# Predictions of a model fitted to DFT for real and hypothetical materials (not first-principles results)

- Y3Sb2As (Immm): ML-r2SCAN+rVV10 reflectivity for light of wavelength 450 nm 37.8 %